Surrogate-model predictions for real and hypothetical materials (not simulated directly)

## BaNp2SeO9 (space group P21), at 300 K
ML-DFT-r2SCAN results
constant-volume volumetric heat capacity ρc_v: 2.12 MJ/(m³ K)

## barium manganese oxide (Ba3Mn2O6) (space group I4/mmm), at a temperature of 300 K
ML-r2SCAN+U results
constant-volume volumetric heat capacity ρc_v: 2.33 MJ/(m³ K)

## Cs2SiH5F (space group I4mm), at 300 K
ML-DFT-r2SCAN results
constant-volume volumetric heat capacity ρc_v: 1.27 MJ/(m³ K)

## cesium silver molybdenum oxide (Cs2Ag2MoO5) (space group P4_2/mnm), at a temperature of 300 K
ML-DFT-r2SCAN results
constant-volume volumetric heat capacity ρc_v: 1.62 MJ/(m³ K)

## AlVAsO6 (space group P4_2nm), at a temperature of 300 K
ML-r2SCAN+U results
constant-volume volumetric heat capacity ρc_v: 3.01 MJ/(m³ K)

## Ba6N3H2Cl (space group P-3m1), at a temperature of 300 K
ML-r2SCAN+rVV10 results
constant-volume volumetric heat capacity ρc_v: 1.50 MJ/(m³ K)

## H3MnO4 (space group Pmn2_1), at a temperature of 300 K
ML-r2SCAN+U results
constant-volume volumetric heat capacity ρc_v: 2.35 MJ/(m³ K)

## thallium indium sulfide (TlIn5S8) (space group Cm), at a temperature of 300 K
ML-DFT-r2SCAN results
constant-volume volumetric heat capacity ρc_v: 1.59 MJ/(m³ K)

## PdGeOS2 (space group C2/m), at 300 K
ML-r2SCAN+rVV10 results
constant-volume volumetric heat capacity ρc_v: 1.84 MJ/(m³ K)

## AlZn4Ga3P4O4 (space group P-1), at a temperature of 300 K
ML-DFT-r2SCAN results
constant-volume volumetric heat capacity ρc_v: 2.17 MJ/(m³ K)

## barium zinc bromide (Ba2ZnBr6) (space group P2_1/c), at a temperature of 300 K
ML-r2SCAN+rVV10 results
constant-volume volumetric heat capacity ρc_v: 1.27 MJ/(m³ K)

## yttrium bismuth oxide (YBi3O6) (space group P2/c), at a temperature of 300 K
ML-r2SCAN+U results
constant-volume volumetric heat capacity ρc_v: 2.13 MJ/(m³ K)

## Be4GeC3N8 (space group Pm), at a temperature of 300 K
ML-DFT-r2SCAN results
constant-volume volumetric heat capacity ρc_v: 2.48 MJ/(m³ K)

## zinc tungsten oxide (Zn2WO4) (space group Imm2), at a temperature of 300 K
ML-DFT-r2SCAN results
constant-volume volumetric heat capacity ρc_v: 2.61 MJ/(m³ K)

## MgBe4TeSe4 (space group I-4), at a temperature of 300 K
ML-r2SCAN+rVV10 results
constant-volume volumetric heat capacity ρc_v: 1.75 MJ/(m³ K)

## K2MnGa6Cl18 (space group C2), at 300 K
ML-r2SCAN+U results
constant-volume volumetric heat capacity ρc_v: 1.40 MJ/(m³ K)

## ZnInSiAs3 (space group Cm), at a temperature of 300 K
ML-r2SCAN+rVV10 results
constant-volume volumetric heat capacity ρc_v: 1.63 MJ/(m³ K)

## rubidium lithium titanium arsenide (Rb2LiTiAs2) (space group Ibam), at a temperature of 300 K
ML-r2SCAN+rVV10 results
constant-volume volumetric heat capacity ρc_v: 1.43 MJ/(m³ K)

## ZnCdFe2As2S8 (space group P-1), at a temperature of 300 K
ML-DFT-r2SCAN results
constant-volume volumetric heat capacity ρc_v: 1.74 MJ/(m³ K)

## calcium tin arsenide (Ca3Sn2As4) (space group C2/c), at a temperature of 300 K
ML-DFT-r2SCAN results
constant-volume volumetric heat capacity ρc_v: 1.45 MJ/(m³ K)

## ZrTeSe2 (space group P2_1/m), at a temperature of 300 K
ML-r2SCAN+rVV10 results
constant-volume volumetric heat capacity ρc_v: 1.49 MJ/(m³ K)

## strontium zirconium titanium oxide (Sr5ZrTi4O15) (space group P4/mmm), at a temperature of 300 K
ML-DFT-r2SCAN results
constant-volume volumetric heat capacity ρc_v: 2.71 MJ/(m³ K)

## LiY2HO3 (space group Immm), at 300 K
ML-DFT-r2SCAN results
constant-volume volumetric heat capacity ρc_v: 2.64 MJ/(m³ K)

## CrSn(PS4)2 (space group P2_1/m), at a temperature of 300 K
ML-r2SCAN+U results
constant-volume volumetric heat capacity ρc_v: 1.62 MJ/(m³ K)

## lithium calcium oxide (LiCaO2) (space group P6_3/mmc), at a temperature of 300 K
ML-DFT-r2SCAN results
constant-volume volumetric heat capacity ρc_v: 2.95 MJ/(m³ K)

## rubidium lithium lead fluoride (RbLi2PbF5) (space group P4/mmm), at a temperature of 300 K
ML-DFT-r2SCAN results
constant-volume volumetric heat capacity ρc_v: 2.62 MJ/(m³ K)

## MgZnSi2O6 (space group C2/c), at 300 K
ML-DFT-r2SCAN results
constant-volume volumetric heat capacity ρc_v: 2.59 MJ/(m³ K)

## AgPd(SO4)2 (space group C2/m), at a temperature of 300 K
ML-DFT-r2SCAN results
constant-volume volumetric heat capacity ρc_v: 2.17 MJ/(m³ K)

## TlSrAsS4 (space group P2_1/m), at a temperature of 300 K
ML-r2SCAN+rVV10 results
constant-volume volumetric heat capacity ρc_v: 1.44 MJ/(m³ K)

## Lu3RhO6 (space group R-3), at 300 K
ML-DFT-r2SCAN results
constant-volume volumetric heat capacity ρc_v: 2.51 MJ/(m³ K)

## YbOF (space group R-3m), at a temperature of 300 K
ML-r2SCAN+rVV10 results
constant-volume volumetric heat capacity ρc_v: 2.79 MJ/(m³ K)

## barium sulfide (Ba3S4) (space group P4_2/mbc), at a temperature of 300 K
ML-DFT-r2SCAN results
constant-volume volumetric heat capacity ρc_v: 1.29 MJ/(m³ K)